Q: What does ML-HSE06+SOC give for the In0.625Ga0.375As–MgS0.625Se0.375 heterointerface on a (001) InP substrate (remark: this method failed a lab check)?
A: The hole barrier from the first layer into the second is 1.99 eV.

Q: What does ML-r2SCAN give for orthorhombic Ba5Cd7Sn3O6 (Cmmm)?
A: The predicted band gap is 0.00 eV.

Q: What does ML-r²SCAN+rVV10 give for the Rh (110)/1L-HfS2 contact?
A: The unrelaxed work of separation is 2.09 J/m².

Task: estimate the ML-r2SCAN result for monoclinic SnIr2P2(10-1) (C2/c).
Answer: work function 4.79 eV

Q: What does ML-r2SCAN give for hexagonal Dy2SnN (P6_3/mmc)?
A: The resistivity at 300 K is 24.7 μΩ cm.

Task: estimate the ML-r2SCAN result for a solid solution of nitrogen in rhodium at a temperature of 500 K.
Answer: free energy of segregation to grain boundaries -0.93 eV

Q: What does ML-r2SCAN give for monoclinic LiZr2O2(AsO4) (C2/c)?
A: The formation energy is -2.82 eV per atom.

Q: What does ML-r²SCAN with HSE06 band edges give for a Sr vacancy defect (v_Sr) in tetragonal SrMgAsF (P4/nmm) (remark: further charges may be stable)?
A: The transition level above valence band (0/-1) is 0.16 eV.

Task: estimate the ML-r2SCAN result for tetragonal ZrPd5P (P4/mmm).
Answer: predicted band gap 0.00 eV

Task: estimate the ML-r2SCAN result for Pt3Bi on a-SiO2 (remark: a learned potential made the glass; this method failed a lab check).
Answer: effective work function 4.12 eV

Q: What does ML-r2SCAN give for a neutral Mn vacancy defect (v_Mn) in tetragonal Mn3Sn5 (I4/m) (Mn-rich)?
A: The formation energy is 0.40 eV.

Q: What does ML-r²SCAN+rVV10 give for Sr2B4As3N2 (I4/mmm)?
A: The predicted band gap is 0.00 eV.